# ML estimates for known or invented materials

ML-r2SCAN+rVV10 predicts that RuSe2(100) (Pa-3) on top of Cu2ZnSiTe4(001) (I-42m) (remark: this method failed a lab check) has an interfacial work of separation of 0.86 J m-2. ML-DFT-r2SCAN predicts that orthorhombic Cl3 F1 Li4 (space group Pmn2_1) has a conduction-band effective mass of 0.54 m0.